# Machine-learning estimates for real and hypothetical materials

At the ML-r2SCAN+rVV10 with HSE06 band edges level, P63/mmc Re(0001) on R3m InGaZnO4(11-20) (remark: this method failed a lab check) shows a Schottky barrier height for electrons of -0.03 eV.
At the ML-r2SCAN+rVV10 with HSE06 band edges level, a fcc Co(100)/Ge<sub>2</sub>As<sub>2</sub>Te<sub>5</sub>(0001) Schottky contact (remark: this method failed a lab check) shows a Schottky barrier height for electrons of 0.03 eV.
According to ML-r2SCAN+rVV10 with HSE06 band edges, a ZrN(100)/Nb<sub>2</sub>O<sub>5</sub>(100) Schottky contact (remark: this method failed a lab check) has a Schottky barrier height for electrons of 0.29 eV.
At the ML-r2SCAN+rVV10 with HSE06 band edges level, a NbAu<sub>2</sub>(11-20)/CaCN<sub>2</sub>(01-12) Schottky contact (remark: this method failed a lab check) shows a Schottky barrier height for electrons of 2.45 eV.
At the ML-r2SCAN+rVV10 with HSE06 band edges level, a hexagonal C(0001)/hexagonal GaN(10-10) Schottky contact (remark: this method failed a lab check) shows a Schottky barrier height for electrons of 1.44 eV.
According to ML-r2SCAN+rVV10 with HSE06 band edges, a Co<sub>2</sub>B(110)/KBiS<sub>2</sub>(10-14) Schottky contact (remark: this method failed a lab check) has a Schottky barrier height for electrons of -0.06 eV.
According to ML-r2SCAN+rVV10 with HSE06 band edges, a ScNi<sub>2</sub>(111)/ZnGeP<sub>2</sub>(110) Schottky contact, coincidence cell 2 (remark: this method failed a lab check) has a Schottky barrier height for electrons of 0.96 eV.
At the ML-r2SCAN+rVV10 with HSE06 band edges level, a LaPt<sub>2</sub>(111)/Sm<sub>2</sub>O<sub>2</sub>Se(01-11) Schottky contact (remark: this method failed a lab check; 4f levels left out) shows a Schottky barrier height for electrons of 0.91 eV.
According to ML-r2SCAN+rVV10 with HSE06 band edges, a W<sub>2</sub>B(001)/SiO<sub>2</sub>(110) [I-42d] Schottky contact (remark: this method failed a lab check) has a Schottky barrier height for electrons of 3.06 eV.
At the ML-r2SCAN+rVV10 with HSE06 band edges level, a LuIr<sub>2</sub>(111)/Na<sub>2</sub>Se(111) Schottky contact (remark: this method failed a lab check) shows a Schottky barrier height for electrons of 0.22 eV.
At the ML-r2SCAN+rVV10 with HSE06 band edges level, a Rh<sub>2</sub>P(100)/AgInTe<sub>2</sub>(001) Schottky contact (remark: this method failed a lab check) shows a Schottky barrier height for electrons of 0.44 eV.
According to ML-r2SCAN+rVV10 with HSE06 band edges, Fm-3m NbN(100) on P-31m CaSb2O6(10-12) (remark: this method failed a lab check) has a Schottky barrier height for electrons of 0.44 eV.
At the ML-r2SCAN+rVV10 with HSE06 band edges level, a TiAl<sub>3</sub>(001)/AlGaAs<sub>2</sub>(001) [zincblende (100)] Schottky contact (remark: this method failed a lab check) shows a Schottky barrier height for electrons of 1.01 eV.
At the ML-r2SCAN+rVV10 with HSE06 band edges level, an Ag(111)/YSF(0001) Schottky contact (remark: this method failed a lab check) shows a Schottky barrier height for electrons of 1.00 eV.
According to ML-r2SCAN+rVV10 with HSE06 band edges, a Pm(0001)/CaF<sub>2</sub>(110) Schottky contact, coincidence cell 2 (remark: this method failed a lab check; 4f levels left out) has a Schottky barrier height for electrons of 1.85 eV.
At the ML-r2SCAN+rVV10 with HSE06 band edges level, a TaS<sub>2</sub>(0001)/Cs<sub>2</sub>ZrCl<sub>6</sub>(111) Schottky contact (remark: this method failed a lab check) shows a Schottky barrier height for electrons of 3.27 eV.